# Predictions of a model fitted to DFT for real and hypothetical materials (not simulated directly)

Q: What does an ML model of a dielectric-dependent hybrid + spin-orbit coupling give for the KNbO3–SrZr0.5Hf0.5O3 heterointerface on a (001) BiInO3 substrate (remark: this method failed a lab check)?
A: The hole barrier from the first layer into the second is 0.71 eV.

Q: What does ML-HSE06 + spin-orbit coupling give for the ZnSTe (43.75% Te)–AlGaAs (75% Al) heterointerface on a (001) Si0.5Ge0.5 substrate (remark: this method failed a lab check)?
A: The hole barrier from the first layer into the second is -0.10 eV.

Task: estimate the ML-r2SCAN+rVV10 with HSE06 band edges result for P63/mmc Re(0001) on F-43m GaAs(111)B, fit 2 (remark: this method failed a lab check).
Answer: electron barrier 0.81 eV

Task: estimate the ML-r2SCAN+rVV10 with HSE06 band edges result for Pmn21 Cu3PSe4(010) with an I41md NbAs(101) overlayer (remark: this method failed a lab check).
Answer: electron barrier 0.57 eV

Task: estimate the ML-DFT (r2SCAN) result for the Ni-Zn-W compound Ni2Zn3W [No. 227].
Answer: mean linear thermal expansion at 300 K 11.5 ppm/K

Q: What does ML-r2SCAN+rVV10 give for Y(10-10)/1L-MoSe2?
A: The unrelaxed work of separation is 2.23 J/m².

Task: estimate the ML-r2SCAN with HSE06 band edges result for a C substitutional on O (CO) in La2O3 (lanthanum sesquioxide) [No. 164] (under the most favorable growth conditions for the defect) (remark: further charges may be stable).
Answer: formation energy with Fermi level in mid gap 2.40 eV

Q: What does ML-r2SCAN+rVV10 give for Sr2S3 (strontium sulfide) [No. 109]?
A: The mean linear thermal expansion at 300 K is 19.9 ppm/K.

Q: What does ML-r2SCAN+rVV10 with HSE06 band edges give for Fm-3m AgBr(111) grown on Fm-3m Cs2TeBr6(111)?
A: The valence offset (film less substrate) is 0.86 eV.

Q: What does ML-DFT (r2SCAN) give for the Ru impurity in Ni at T = 900 K?
A: The free energy of segregation to grain boundaries is -0.23 eV.

Task: estimate the ML-HSEsol result for AlCd26Se26At [No. 8].
Answer: estimated band gap 1.07 eV

Task: estimate the ML-DFT (r2SCAN) result for F and Nb on each other's sites in InNbF8 [P-1] (charge: 0).
Answer: energy to exchange two nearby atoms 7.60 eV

Task: estimate the ML-HSE06 + spin-orbit coupling result for GaAs/Al0.375Ga0.625As0.375P0.625 on GaAs(001) (remark: this method failed a lab check).
Answer: electron barrier from the first layer into the second 0.11 eV

Task: estimate the ML-DFT (r2SCAN) result for amorphous Sn24As12Se40Te24 (remark: a learned potential made the glass).
Answer: static dielectric constant 24.5

Q: What does ML-DFT (r2SCAN) give for CaSn4Te5 [R-3m]?
A: The static dielectric constant is 176.

Task: estimate the ML-r2SCAN+rVV10 with HSE06 band edges result for R-3c AlF3(11-20) on Pbam PbZrO3(001).
Answer: valence offset (film less substrate) -4.74 eV